Y3NTe3 (space group Imm2, No. 44) by ML-r²SCAN+rVV10 -> elastic shear modulus 24.2 GPa
glassy ZrO2/Ga2O3-doped WO3 (15.2 mol% ZrO2 and 1.5 mol% Ga2O3) by ML-r²SCAN+rVV10 (remark: a learned potential made the glass) -> formation energy E_f -2.39 eV per atom
crystalline Hf3TaC4/ZrO2 by ML-DFT (r2SCAN) (remark: a learned potential made the glass; this method failed a lab check) -> WF_eff 4.00 eV
Mg4Pd2GaSi (space group P-6m2, No. 187) by ML-r²SCAN+rVV10 -> estimated VBM–CBM gap 0.00 eV
In0.0625Al0.9375N/Al0.25Ga0.75N on GaN(0001) by ML-HSE06 + SOC (remark: this method failed a lab check) -> conduction band discontinuity ΔE_c (positive if higher in Al0.25Ga0.75N) -0.71 eV
glassy Al2O3-Nb2O5-HfO2 (molar ratio 36.4:28.9:34.7) by ML-r²SCAN+rVV10 (remark: a learned potential made the glass) -> density ρ 5.20 g/cm3
Sr2Zn2TeS3O12 (space group R-3) by ML-DFT (r2SCAN) (remark: without LO-TO splitting) -> highest Γ-point phonon frequency 1103 cm^-1
CdZnGeO4 (space group Pnma, No. 62) by ML-DFT (r2SCAN) -> high-frequency dielectric constant 3.77
KBrF2 (space group R-3m) by ML-r²SCAN+U+rVV10 -> enthalpy of formation -1.86 eV per atom
AlWO3 (space group R3c, No. 161) by ML-r²SCAN+U -> bulk modulus B_0 222 GPa
Hf9Mn3Te4 (space group P6/mmm, No. 191) by ML-r²SCAN+D4 -> estimated VBM–CBM gap 0.00 eV
PaHICl (space group R3m, No. 160) by ML-r²SCAN+rVV10 -> enthalpy of formation -1.31 eV per atom
Ag3PSe4(010)/Ca2SnO4(101) by ML-r²SCAN+rVV10 (remark: this method failed a lab check) -> separation work 0.68 J m-2
(10-2)-oriented Ba2GeTe2Se2 surface (space group P21/m, No. 11) by an ML model of the study of adsorption in HSE06 (starting from r²SCAN's structures) -> hybrid-DFT (HSE06) adsorption energy for *O 1.50 eV
magnesium bromide (space group P42/mnm, No. 136) by ML-DFT (r2SCAN) -> estimated VBM–CBM gap 4.51 eV
Mn14FeV (space group P4/mmm, No. 123) by ML-DFT (r2SCAN) -> elastic shear modulus 55 GPa
(001)-oriented FeAu4 surface (space group I4/m, No. 87) by ML-DFT (r2SCAN) -> E_vac − E_F 4.87 eV
KNdS2 (space group R-3m, No. 166) by ML-r²SCAN+rVV10 -> m_h* 1.06 mₑ
LiCeP2O7 (space group P21/c, No. 14) by ML-r²SCAN+U -> electron effective mass 48 mₑ
aluminum (space group P63/mmc, No. 194), dilute P solute by ML-DFT (r2SCAN) -> solution enthalpy referenced to the pure solute element 0.66 eV
glassy Ta0.45Y0.27Si0.2Ti0.08O1.25N0.56 by ML-DFT (r2SCAN) (remark: a learned potential made the glass) -> estimated electronic band gap taking tail states into account 2.63 eV
BaZn31O16Te16 (space group C2, No. 5) by ML-r²SCANh -> enthalpy of formation -1.07 eV per atom
(01-14)-oriented platinum dioxide surface (space group P-3m1, No. 164) by ML-r²SCAN+rVV10 -> surface energy γ 1.73 J m-2
(111)-oriented La4ScIn5 surface (space group P4/mmm, No. 123) by ML-r²SCAN+rVV10 -> E_vac − E_F 3.43 eV
Sn4ScS5 (space group I4/m, No. 87) by ML-r²SCAN+rVV10 -> plasma frequency 2.77 eV
beryllium selenide (space group P63mc, No. 186), point defect Be_{i} by ML-DD-RSH-CAM (remark: further charges may be stable) -> trap level E_t − E_v (+/0) 2.92 eV
BaFeF5 (space group C2/c, No. 15) by ML-hybrid DFT (HSE06) -> high-frequency dielectric constant 2.26
TaW2Ge (space group Cmcm), (010) surface by ML-DFT (PBEsol) -> E_vac − E_F 4.63 eV
Ba4Ir2Ga3 (space group C2/m, No. 12) by ML-DFT (r2SCAN) -> intrinsic resistivity at 300 K 94 micro-ohm cm
(311)-oriented Pd6Ag2P surface (space group Fm-3m, No. 225) by ML-DFT (r2SCAN) -> E_vac − E_F 4.72 eV
CaIn2Se4 (space group I422, No. 97) by ML-r²SCAN+rVV10 (remark: without LO-TO splitting) -> highest Γ-point phonon frequency 249 cm^-1
AcMg2Ag4 (space group I4/mmm, No. 139) by ML-DFT (LDA) -> estimated VBM–CBM gap 0.00 eV